# Predictions of a model fitted to DFT

With ML-r²SCAN+rVV10, we obtain for single-layer ZrS2/Ir(111) an unrelaxed work of adhesion of 1.67 J/m². With ML-r²SCAN+rVV10, we obtain for single-layer MoS2/Re(10-10) an unrelaxed work of adhesion of 1.85 J/m². With ML-r²SCAN+rVV10, we obtain for single-layer MoS2/TiSe2 an unrelaxed work of adhesion of 0.28 J/m². With ML-r²SCAN+rVV10, we obtain for single-layer ZrS2/HfSiS an unrelaxed work of adhesion of 0.27 J/m². Calculations on monolayer SnS2 on Ta(110) with ML-r²SCAN+rVV10 yield an unrelaxed work of adhesion of 8.39 J/m². With ML-r²SCAN+rVV10, we obtain for single-layer ZrNCl/ZrC(100) an unrelaxed work of adhesion of 0.52 J/m². Calculations on monolayer MoSi2N4 on NbSe2 with ML-r²SCAN+rVV10 yield an unrelaxed work of adhesion of 0.30 J/m². Calculations on single-layer Sb2Te3/Hf(0001) with ML-r²SCAN+rVV10 yield an unrelaxed work of adhesion of 3.56 J/m².